Estimates for ideal, clean interfaces

rhombohedral Y$_6$WO$_{12}$(10$\bar{1}$1)/rhombohedral RbNdSe$_2$(10$\bar{1}$4) interface by estimated r²SCAN+rVV10 → work of separation 1.22 J/m²
CsCl-type NdHg(110)/C15 LuIr$_2$(110) interface by estimated r²SCAN+rVV10 → work of separation 3.12 J/m²
Ccce AuSn4(010) on P42/mnm MgSb2O6(001) by estimated r²SCAN+rVV10 (remark: this method failed a lab check: work of separation) → work of separation 1.95 J/m²
α-Ti$_3$SiC$_2$(0001)/cubic Cu$_3$Au(111) interface by estimated r²SCAN+rVV10 → work of separation 4.09 J/m²
fcc Pt(110)/hexagonal MoS$_2$(0001) interface by estimated r²SCAN+rVV10 (remark: this method failed a lab check: work of separation) → work of separation 1.74 J/m²
Pm-3m BaSnO3(100) on I4/mcm KN3(001) by estimated r²SCAN+rVV10 → work of separation 0.67 J/m²
hexagonal Zr(0001)/cubic NbO(100) interface by estimated r²SCAN+rVV10 → work of separation 4.14 J/m²
P6/mmm LaZn5(0001) on P6422 TaSi2(10-10) by estimated r²SCAN+rVV10 → work of separation 2.85 J/m²
tetragonal FePd(101)/trigonal Co$_2$AlSi$_2$(11$\bar{2}$0) interface by estimated r²SCAN+rVV10 → work of separation 3.6 J/m²
Im-3m K(110) on Fm-3m Ni(100) by estimated r²SCAN+rVV10 → work of separation 1.15 J/m²
Pm-3m SrHg(110) on P-4m2 AlInP2(112) [zincblende (110)] by estimated r²SCAN+rVV10 (remark: this method failed a lab check: work of separation) → work of separation 1.56 J/m²
Pb(111)–YTaO$_4$($\bar{1}$11) interface by estimated r²SCAN+rVV10 (remark: this method failed a lab check: a work of adhesion's change between two substrates) → work of separation 0.39 J/m²